Estimates, from a fitted model

# ML-estimated θ_D [kelvin]; ML-estimated T_m [K]; ML-estimated volume per atom [Å³]; ML-estimated formation enthalpy [eV/atom]; ML-estimated thermal conductivity [W/m·K]
Re0.9Mo0.1 = 380 3076 14.8 -0.01 29.8
Ru1 Sn1 Te1 = 310 1374 22 -0.25 6.0
CrCoPO5 = 570 1711 10.8 -2.22 4.32
Ba1 Ge3 Se1 = 250 1090 25 -0.75 6.6
NbPtGa2 = 300 1530 15.6 -0.55 15.3
Al1 Ce1 Sb1 (I4<sub>1</sub>md) = 260 1757 27 -0.87 3.34
N6 Y1 = 370 857 13.9 -0.04 4.58
Ca3 Pt4 Zn8 = 220 1252 18.2 -0.62 48.9
Hf1 P1 = 350 2583 17.7 -1.44 22.8
Cu1 La2 Mn1 O6 = 390 1854 11.8 -2.74 2.90
Cs<sub>0.36</sub>La<sub>0.64</sub> = 95 819 56 0.07 3.71
Ag1 Co1 = 280 1285 14.3 0.25 49.9
As1 Na3 O6 Zn2 (C2/m) = 390 1306 12.9 -1.87 2.34
CuTe3.87Ir2S0.13 = 160 1233 23 -0.27 3.27
Cu2Ru2O7 = 450 1263 10.4 -0.93 5.7
Sc2CBr2 = 310 1463 20 -1.55 4.99